Calculated results with some random noise added

Formula  Space group  System  Functional  Remark  Result
4H-SiC  -  substitutional titanium on the silicon sublattice next to interstitial carbon  approximate HSE06  -  0/-1 charge-state transition energy above the VBM 2.41 eV
monoclinic ZrO₂  -  vanadium diffusing interstitially, q = +5  approximate r2SCAN meta-GGA  -  migration barrier (along [1 0 1]) 2.3 eV
zinc-blende GaAs  -  Ga at an As site next to a V_As vacancy  approximate HSE06  Ga_As–v_As can rearrange into a lower defect; v_As can rearrange into a lower defect  fixed-charge binding energy (q = +2) 0.89 eV
β-Ga2O3  -  N_O-V_Ga pair  approximate HSE06  N_O–v_Ga(+1) can rearrange into a lower defect; N_O–v_Ga can rearrange into a lower defect  transition level above valence band (+3/+1) 2.48 eV
monoclinic HfO2  -  Sc replacing a Hf atom beside Mg at a Hf site  approximate HSE06  -  0/-1 transition level relative to the CBM (downward) 4.62 eV
diamond (C)  -  substitutional Mg on the C sublattice next to N on the C site  approximate HSE06  -  charge-conserving binding energy for Mg_C(-1) + N_C(+1) → Mg_C–N_C(0) 4.06 eV
bixbyite In2O3  -  nearest-neighbour pair of the H interstitial and C on the O sublattice  approximate HSE06  C_O–H_i(+7) may not be converged; the host may rearrange around C_O–H_i(+5); C_O–H_i(+5) may not be converged  +7/+5 charge-state transition energy above the VBM 1.7 eV
alpha-quartz SiO2  P3221  1NN complex of P on the Si sublattice with C at a site normally held by O  approximate HSE06  the host may rearrange around C_O–P_Si(+3); C_O–P_Si(+3) may not be converged  CBM-referenced depth of ε(+3/+1) 6.3 eV